Machine-learning estimates, not calculations

Task: estimate the surrogate r2SCAN+rVV10 result for LaPd₃(110)/Cu₂ZnSiTe₄(103) (remark: this method failed a lab check: work of separation).
Answer: W_sep 1.93 J/m2

Task: estimate the surrogate r2SCAN+rVV10 result for bcc W(111)/WO₃(001) (remark: this method failed a lab check: work of separation).
Answer: W_sep 1.65 J/m2

Q: What does surrogate r2SCAN+rVV10 give for PtTe₂(0001)/CaMg₂N₂(0001) (remark: this method failed a lab check: work of separation)?
A: The W_sep is 0.64 J/m2.

Q: What does surrogate r2SCAN+rVV10 give for Pm-3m TbMg(111) on F-43m BeS(110) (remark: this method failed a lab check: work of separation)?
A: The W_sep is 1.26 J/m2.

Q: What does surrogate r2SCAN+rVV10 give for WSi₂(001)/RbLuSe₂(112̄0) (remark: this method failed a lab check: work of separation)?
A: The W_sep is 0.92 J/m2.

Task: estimate the surrogate r2SCAN+rVV10 result for WC(112̄0)/ThOTe(001) (remark: this method failed a lab check: work of separation).
Answer: W_sep 0.98 J/m2

Task: estimate the surrogate r2SCAN+rVV10 result for a Ca(111)/LiAlO₂(100) stack (remark: this method failed a lab check: a work of adhesion's change between two substrates).
Answer: W_sep 0.4 J/m2

Task: estimate the surrogate r2SCAN+rVV10 result for Ti₆O(101̄0)/MnIr(101).
Answer: W_sep 4.24 J/m2

Q: What does surrogate r2SCAN+rVV10 give for NdAlO₃(0001)/PbO(100)?
A: The W_sep is 0.52 J/m2.

Task: estimate the surrogate r2SCAN+rVV10 result for Ti(0001) on Ni2Si(210) (Co2Si structure) (remark: this method has passed no lab check, and failed one on pairs that react).
Answer: W_sep 4.65 J/m2

Task: estimate the surrogate r2SCAN+rVV10 result for YMg(100)/Bi₂SiO₅(100) (remark: this method failed a lab check: work of separation).
Answer: W_sep 4.14 J/m2

Q: What does surrogate r2SCAN+rVV10 give for a Be(0001)/Si-ended Mo₅Si₃(110) stack (remark: this method has passed no lab check, and failed one on pairs that react)?
A: The W_sep is 2.26 J/m2.

Q: What does surrogate r2SCAN+rVV10 give for tetragonal YSi₂(103)/NiB(111)?
A: The W_sep is 2.18 J/m2.

Q: What does surrogate r2SCAN+rVV10 give for Y₂BiO₂(101)/TiAl₃(112)?
A: The W_sep is 1.34 J/m2.

Q: What does surrogate r2SCAN+rVV10 give for P21/m PbTi3O7(001) on R-3m CdCl2(0001)?
A: The W_sep is 0.36 J/m2.

Q: What does surrogate r2SCAN+rVV10 give for HfSi(210)/AlN(112̄0) (remark: this method failed a lab check: work of separation)?
A: The W_sep is 2.2 J/m2.

Task: estimate the surrogate r2SCAN+rVV10 result for Mo₂N(001)/ScPt(110).
Answer: W_sep 2.86 J/m2

Task: estimate the surrogate r2SCAN+rVV10 result for Rh(111)/K₂MgH₄(001) (remark: this method failed a lab check: work of separation).
Answer: W_sep 1.19 J/m2

Q: What does surrogate r2SCAN+rVV10 give for a Ni(001)/CoSi(110) stack (remark: this method has passed no lab check, and failed one on pairs that react)?
A: The W_sep is 4.18 J/m2.

Task: estimate the surrogate r2SCAN+rVV10 result for Pd(111)/NbSe₂(0001).
Answer: W_sep 1.73 J/m2

Task: estimate the surrogate r2SCAN+rVV10 result for CaAg(001)/monoclinic MoO₂(100).
Answer: W_sep 1.76 J/m2

Task: estimate the surrogate r2SCAN+rVV10 result for I4/mcm Fe2B(001) on I-4 ZnIn2Se4(001) (remark: this method failed a lab check: work of separation).
Answer: W_sep 2.32 J/m2

Q: What does surrogate r2SCAN+rVV10 give for Rh(110)/KAgO(101) (remark: this method failed a lab check: work of separation)?
A: The W_sep is 1.37 J/m2.

Task: estimate the surrogate r2SCAN+rVV10 result for R-3m Bi2Te2Se(0001) on P-3m1 MgBr2(0001).
Answer: W_sep 0.17 J/m2